Formula; Symmetry; Functional; Shear modulus μ [GPa]
MgNb₂N₃; P6₃/mcm, hexagonal; ML-PBEsol; 207